Surrogate-model predictions

At the ML-r²SCAN+rVV10 level, rhombohedral Ba3As2O8 (01-12)/orthorhombic RbO (011) shows an ideal work of separation of 0.6 J/m².
According to ML-r²SCAN+rVV10, trigonal Sb2Te (0001)/B2 NdCd (110) has an ideal work of separation of 1.4 J/m².
At the ML-r²SCAN+rVV10 level, cubic HfW2 (111)/cubic ZrRh3 (111) shows an ideal work of separation of 5.5 J/m².
At the ML-r²SCAN+rVV10 level, tetragonal VNi3 (001)/hexagonal ZnS (10-10) [4H polytype] (remark: this method failed a lab check: work of separation) shows an ideal work of separation of 2 J/m².
At the ML-r²SCAN+rVV10 level, orthorhombic Cr3C2 (100)/tetragonal AgLaOS (001) (remark: this method failed a lab check: work of separation) shows an ideal work of separation of 2.3 J/m².
At the ML-r²SCAN+rVV10 level, I4/mmm La2BiO2(101) on P-3m1 Ag2F(01-11) shows an ideal work of separation of 2 J/m².
At the ML-r²SCAN+rVV10 level, Pm-3m Ti3AlC(100) on P63/mmc Ru(0001) shows an ideal work of separation of 4.6 J/m².
At the ML-r²SCAN+rVV10 level, cubic Ba3SnO (110)/rhombohedral Sb2Te3 (0001) (remark: this method failed a lab check: work of separation) shows an ideal work of separation of 0.8 J/m².
At the ML-r²SCAN+rVV10 level, 3C-Ag (111)/tetragonal SrGa4 (103) shows an ideal work of separation of 1.6 J/m².
At the ML-r²SCAN+rVV10 level, I41/amd Sn(110) on Im-3m Cr(100) shows an ideal work of separation of 2.4 J/m².
At the ML-r²SCAN+rVV10 level, R-3m PdCoO2(0001) on R-3c CaCO3(0001) (remark: this method failed a lab check: work of separation) shows an ideal work of separation of 1.1 J/m².
At the ML-r²SCAN+rVV10 level, RuAl (110)/BaSO4 (100) (remark: this method failed a lab check: a work of adhesion's change between two substrates) shows an ideal work of separation of 0.6 J/m².
According to ML-r²SCAN+rVV10, body-centered cubic W (110)/orthorhombic OsP2 (010) (remark: this method failed a lab check: work of separation) has an ideal work of separation of 4.5 J/m².
According to ML-r²SCAN+rVV10, α-Ti3AlC2 (0001)/MoSi2-type OsAl2 (101) (remark: this method failed a lab check: work of separation) has an ideal work of separation of 3.8 J/m².
At the ML-r²SCAN+rVV10 level, Pb (001)/baddeleyite-type HfO2 (001) (remark: this method failed a lab check: a work of adhesion's change between two substrates) shows an ideal work of separation of 0.5 J/m².
According to ML-r²SCAN+rVV10, orthorhombic Cu3Sn (001)/Cu3Au-type VIr3 (100) has an ideal work of separation of 3.9 J/m².